Crystal  Method  Remark  Conduction band step from the semiconductor to the insulator [eV]
4H-SiC covered by a-Be0.8Si0.2Te1.2  ML-r²SCAN with hybrid band edges  a learned potential made the glass; this method failed a lab check  0.83